All results below come from a machine-learned surrogate that estimates what the named method would give; none is a calculation or measurement. Some random noise has been added.

Modelling Si3N4 (0001) (α-silicon nitride structure) coated with Ir (111), with S impurities at 1.9e14 cm⁻² at the boundary (remark: not checked against measurements) with ML-estimated r²SCAN, one finds that the separation energy per unit area (after relaxation, impurity kept on the side that minimizes the energy) is 1.3 J/m2.
The ML-estimated HSE06 pair binding energy (neutral pair from neutral constituents, energy cost of separating the pair) for the Ti_{Cd}–Zn_{i} center in zincblende cadmium telluride (F-43m) is 0.9 eV.
At the ML-estimated HSE06 level, the binding energy (positive if they attract) (between neutral defects) for Co on Al's site next to interstitial Ru in zinc-blende AlAs (F-43m) is about 0.94 eV.
At the ML-estimated HSE06 level, the trapping energy (energy released when the neutral cluster binds one more neutral interstitial) for one Ni atom in an interstitial position attached to the vacancy-centred C3V cluster in Ge is about 2.5 eV.
The ML-estimated r²SCAN result for the interfacial dopant segregation energy of one Al atom in place of a host Si atom located at the Si (111)/Cu (fcc) boundary (remark: an idealized interface) is about -1.6 eV.
The value we adopt for the ML-estimated r²SCAN relaxed separation energy per unit area of a film of Ag (111) on MgAl2O4 (001) (spinel structure) with O at 1.06 monolayer coverage at the interface (remark: not checked against measurements) is 0.2 J/m2.
For reference, the ML-estimated HSE06 overall binding energy for a dopant-vacancy complex of composition Ga2Be2V in Si (remark: all defects neutral) is 5.44 eV.
With ML-estimated r²SCAN+rVV10, the film-substrate work of separation (including relaxation, with the impurity remaining on the surface where it is more stable) for Ca (111) on Al-terminated V2AlC (0001) (211 MAX structure) with O at 6.4 atoms per nm² trapped beneath the film (remark: this method has passed no lab check, and failed one on pairs that react) is 1.06 J/m2.
For the relaxed adhesion energy (work per area to split the interface, minimized over which surface keeps the impurity) of a layer of Al3Sc (111) on a substrate of TaN (001) (rock salt structure) with B at 2/3 monolayer coverage sandwiched between them (remark: this method has passed no lab check, and failed one on pairs that react), ML-estimated r²SCAN+rVV10 yields about 2.52 J/m2.
The short answer is that the ML-estimated HSE06 binding energy (positive if they attract) (between neutral defects) for the Vac_Al–N_As pair in zinc blende AlAs (F-43m, cubic) is 1.0 eV.
Density functional theory with ML-estimated HSE06 puts the E_b (isolated defects minus complex) for neutral pair from neutral constituents for the Pt-Nb pair (Pt_Si–Nbᵢ) in zinc-blende SiGe (F-43m, atomically ordered alloy) at 1.9 eV.
If ML-estimated r²SCAN is used for B substituting for Si at the buried interface of CoSi (FeSi type)-covered SiGe (100) (remark: an idealized interface), the resulting dopant segregation energy (positive if the dopant prefers the semiconductor interior to every interface site) is -0.2 eV.
The ML-estimated r²SCAN segregation energy (final minus initial energy as the dopant leaves the semiconductor interior for the best interface site) for substitutional Al on the Si site at the interface that SiGe3 (001) forms with amorphous Dy0.6Hf0.4O1.7 (remark: an idealized interface; a learned potential made the glass) is about 0.1 eV.
Result for one As atom in place of a host Si atom placed at the ScNi2Ga (relaxed from COD 1523490)-on-Si (100) interface (remark: an idealized interface), ML-estimated r²SCAN level, segregation energy (minimum dopant energy over interface sites minus its energy within the semiconductor): -0.9 eV.
Result for a vacancy whose nearest neighbours include one Se and three B in diamond-cubic Ge (Fd-3m), ML-estimated HSE06 level, vacancy-dopant cluster binding energy (amount by which the neutral cluster lies below all its isolated neutral parts): 2.6 eV.
